Estimates for ideal, clean interfaces

## rhombohedral CuInO2(01-12)/cubic CdSe(110) junction
estimated r2SCAN+rVV10 results
interfacial work of separation: 0.94 J m-2

## orthorhombic Co2Si(100)/tetragonal Ba2HfS4(001) junction
estimated r2SCAN+rVV10 results
remark: this method failed a lab check: work of separation
interfacial work of separation: 1.92 J m-2

## Cu(111) coating on BaWO4(101)
estimated r2SCAN+rVV10 results
remark: this method failed a lab check: a work of adhesion's change between two substrates
interfacial work of separation: 0.5 J m-2

## cubic YP(100)/hexagonal LaSeF(10-10) junction
estimated r2SCAN+rVV10 results
remark: this method failed a lab check: work of separation
interfacial work of separation: 0.9 J m-2